1. hexagonal K2O9Si3Zr in P63/m, Zr-site Nb: ML-DD-RSH-CAM (remark: further charges may be stable) transition level above valence band (0/-1) 7.14 eV
2. monoclinic Mg2O7P2 in C2/m, Mg-site Be: ML-r2SCAN with HSE06 band edges (remark: further charges may be stable) transition level above valence band (0/-1) 6.67 eV
3. pyrochlore Ge2In2O7, O-site N: ML-HSE (remark: further charges may be stable) transition level above valence band (0/-1) 1.42 eV
4. monoclinic GeHf2O8Si in Cc, Ge-site Al: ML-HSE (remark: further charges may be stable) transition level above valence band (0/-1) 0.82 eV
5. rhombohedral Al4CdSb4Se in R3m, Sb-site vacancy: ML-r2SCAN with HSE06 band edges (remark: further charges may be stable) transition level above valence band (0/-1) 0.71 eV
6. monoclinic F8Zn2Zr in C2/m, F-site vacancy: ML-HSE (remark: further charges may be stable) transition level above valence band (0/-1) 6.25 eV
7. GaAl3O6 in P-1, Mg on Al's site: ML-r2SCAN with HSE06 band edges (remark: further charges may be stable) transition level above valence band (0/-1) 1.44 eV
8. tetragonal AsCsMg in P4/nmm, As-site C: ML-r2SCAN+rVV10 with HSE06 band edges (remark: further charges may be stable) transition level above valence band (0/-1) 1.02 eV
9. monoclinic F3NZn3 in P21/m, interstitial F: ML-HSE (remark: further charges may be stable) transition level above valence band (0/-1) 0.90 eV
10. orthorhombic CuKS in Pnma, H at an interstitial site: ML-HSE (remark: further charges may be stable) transition level above valence band (0/-1) 1.75 eV
11. orthorhombic Li8O9V2 in Ima2, vanadium on the Li site: ML-HSE (remark: further charges may be stable) transition level above valence band (0/-1) 4.31 eV
12. LaMg3Bi3 in R-3, Zr on La's site: ML-r2SCAN+rVV10 with HSE06 band edges (remark: further charges may be stable) transition level above valence band (0/-1) 0.89 eV
13. trigonal Mg2N2Sr in P-3m1, Mg-site Li: ML-HSE (remark: further charges may be stable) transition level above valence band (0/-1) 0.37 eV
14. trigonal HfSe2 in P-3m1, Hf-site Al: ML-r2SCAN+rVV10 with HSE06 band edges (remark: further charges may be stable) transition level above valence band (0/-1) 0.01 eV
15. tetragonal CaGeK2O4 in I-42m, K on the Ge site: ML-HSE (remark: further charges may be stable) transition level above valence band (0/-1) 2.24 eV
16. monoclinic Mg2SeTe in Cm, Mg-site Li: ML-HSE (remark: further charges may be stable) transition level above valence band (0/-1) 0.60 eV